1. monoclinic CaIn$_4$Ta$_2$ [No. 12]: ML-DFT-r2SCAN resistivity times mean free path 20.3 ×10⁻¹⁶ Ω m²
2. Ba2CaSn6Te4Pt2 [P-42m]: ML-DFT-r2SCAN resistivity times mean free path 45.8 ×10⁻¹⁶ Ω m²
3. TiNbCuFe [F-43m]: ML-DFT-r2SCAN resistivity times mean free path 13.2 ×10⁻¹⁶ Ω m²
4. trigonal Al$_{15}$Te$_2$C$_5$S$_3$N$_5$ [No. 164]: ML-DFT-r2SCAN resistivity times mean free path 102 ×10⁻¹⁶ Ω m²
5. CrZnGaGe [Pmmm]: ML-DFT-r2SCAN resistivity times mean free path 14.4 ×10⁻¹⁶ Ω m²
6. monoclinic LiPdAu$_2$O$_4$ [No. 12]: ML-DFT-r2SCAN resistivity times mean free path 21.5 ×10⁻¹⁶ Ω m²
7. cubic Sr$_4$CuTi$_3$O$_{12}$ [No. 229]: ML-DFT-r2SCAN resistivity times mean free path 36.7 ×10⁻¹⁶ Ω m²
8. hexagonal Hf$_{21}$Al$_2$Co$_6$Cu$_4$ [No. 191]: ML-DFT-r2SCAN resistivity times mean free path 24.2 ×10⁻¹⁶ Ω m²
9. PdAg [C2/m]: ML-DFT-r2SCAN resistivity times mean free path 12.2 ×10⁻¹⁶ Ω m²
10. monoclinic Zr$_2$IrZn [No. 11]: ML-DFT-r2SCAN resistivity times mean free path 21.3 ×10⁻¹⁶ Ω m²
11. hexagonal Zn$_7$P$_4$ [No. 187]: ML-DFT-r2SCAN resistivity times mean free path 98 ×10⁻¹⁶ Ω m²
12. tetragonal PdAu$_4$Zn$_3$ [No. 139]: ML-DFT-r2SCAN resistivity times mean free path 11.3 ×10⁻¹⁶ Ω m²
13. Sc4TiCu5 [P4/mmm]: ML-DFT-r2SCAN resistivity times mean free path 11.9 ×10⁻¹⁶ Ω m²
14. tetragonal La$_2$Au$_4$Ga$_3$Nb [No. 115]: ML-DFT-r2SCAN resistivity times mean free path 19.1 ×10⁻¹⁶ Ω m²
15. orthorhombic TiCrAl [No. 74]: ML-DFT-r2SCAN resistivity times mean free path 17.9 ×10⁻¹⁶ Ω m²
16. orthorhombic Mg$_8$InSn$_4$ [No. 71]: ML-DFT-r2SCAN resistivity times mean free path 24.5 ×10⁻¹⁶ Ω m²
17. orthorhombic Y$_3$ZnN [No. 62]: ML-DFT-r2SCAN resistivity times mean free path 160 ×10⁻¹⁶ Ω m²
18. monoclinic Fe$_2$Ge$_5$Al [No. 6]: ML-DFT-r2SCAN resistivity times mean free path 46.9 ×10⁻¹⁶ Ω m²
19. orthorhombic Be$_5$Ir$_6$Pt [No. 71]: ML-DFT-r2SCAN resistivity times mean free path 8.5 ×10⁻¹⁶ Ω m²
20. tetragonal Cu$_2$Pt$_4$Zn [No. 139]: ML-DFT-r2SCAN resistivity times mean free path 10.9 ×10⁻¹⁶ Ω m²
21. cubic Pd$_2$CdTl [No. 225]: ML-DFT-r2SCAN resistivity times mean free path 8.9 ×10⁻¹⁶ Ω m²
22. monoclinic Pt$_8$Al$_2$Si [No. 12]: ML-DFT-r2SCAN resistivity times mean free path 16.4 ×10⁻¹⁶ Ω m²
23. tetragonal SrMg$_9$Ag$_2$ [No. 141]: ML-DFT-r2SCAN resistivity times mean free path 21.5 ×10⁻¹⁶ Ω m²
24. Ca2YMg9 [P4/mmm]: ML-DFT-r2SCAN resistivity times mean free path 14.9 ×10⁻¹⁶ Ω m²